A fitted model's guesses for possibly hypothetical materials:

1. P63/mmc La(0001) on Fm-3m CaS(100): ML-r²SCAN+rVV10 shortest distance across the interface 3.02 Å
2. rhombohedral BaTiO3(11-20) on a tetragonal FeGa3(001) substrate: ML-r²SCAN+rVV10 shortest distance across the interface 1.88 Å
3. I4/mmm NbGa3(101) on Cmcm LaRh(010): ML-r²SCAN+rVV10 shortest distance across the interface 2.48 Å
4. hexagonal WS2(0001) on a cubic SrSe(100) substrate: ML-r²SCAN+rVV10 shortest distance across the interface 3.39 Å
5. rhombohedral ZnTiO3(10-14) on a rhombohedral Bi2Te3(0001) substrate: ML-r²SCAN+rVV10 shortest distance across the interface 3.01 Å
6. tetragonal CoSn2(101) on a tetragonal MoSi2(001) substrate: ML-r²SCAN+rVV10 shortest distance across the interface 2.30 Å
7. Fm-3m K2SiF6(111) on P63/mmc InGaO3(11-20): ML-r²SCAN+rVV10 shortest distance across the interface 2.32 Å
8. Fm-3m NaBr(100) on R-3m RbNdO2(0001): ML-r²SCAN+rVV10 shortest distance across the interface 3.65 Å
9. rock-salt LiF(100) on a monoclinic InTaO4(110) substrate: ML-r²SCAN+rVV10 shortest distance across the interface 1.92 Å
10. anti-Ruddlesden–Popper Ca4Bi2O(001) on a cubic SnTe(100) substrate: ML-r²SCAN+rVV10 shortest distance across the interface 3.15 Å
11. hexagonal TiB2(0001) on a cubic YSe(100) substrate: ML-r²SCAN+rVV10 shortest distance across the interface 2.54 Å
12. antiperovskite Ti3AlC(111) on a β-YSF(0001) substrate: ML-r²SCAN+rVV10 shortest distance across the interface 1.92 Å
13. cubic NaCl(100) on a cubic AlAs(110) substrate: ML-r²SCAN+rVV10 shortest distance across the interface 2.36 Å
14. trigonal Ge2Sb2Te5(0001) on a cubic SrTiO3(100) substrate: ML-r²SCAN+rVV10 shortest distance across the interface 3.15 Å
15. orthorhombic Pd3S(111) on a cubic BAs(111)B substrate: ML-r²SCAN+rVV10 shortest distance across the interface 2.07 Å
16. P-4m2 AlGaAs2(001) [zincblende (100)] on I41/amd BaCu2O2(112): ML-r²SCAN+rVV10 shortest distance across the interface 1.85 Å
17. tetragonal YB4(001) on a rhombohedral Cs2O(0001) substrate: ML-r²SCAN+rVV10 shortest distance across the interface 3.42 Å
18. Pnnm RuSb2(010) on Fm-3m Cs2SnCl6(110): ML-r²SCAN+rVV10 shortest distance across the interface 2.80 Å
19. hexagonal Zr(0001) on a tetragonal ThOS(001) substrate: ML-r²SCAN+rVV10 shortest distance across the interface 2.56 Å
20. cubic SrTe(100) on a rock-salt KF(100) substrate: ML-r²SCAN+rVV10 shortest distance across the interface 2.55 Å
21. hexagonal MoSe2(0001) on a cubic YNiBi(100) substrate: ML-r²SCAN+rVV10 shortest distance across the interface 2.35 Å
22. trigonal SrZn2As2(0001) on an α-BiTaO4(110) substrate: ML-r²SCAN+rVV10 shortest distance across the interface 1.94 Å
23. P6/mmm YGa2(10-11) on Fd-3m Si(100), fit 2: ML-r²SCAN+rVV10 shortest distance across the interface 2.39 Å
24. tetragonal BaSrTi2O6(110) [perovskite (100)] on an orthorhombic SrZrO3(010) substrate, coincidence cell 2: ML-r²SCAN+rVV10 shortest distance across the interface 1.94 Å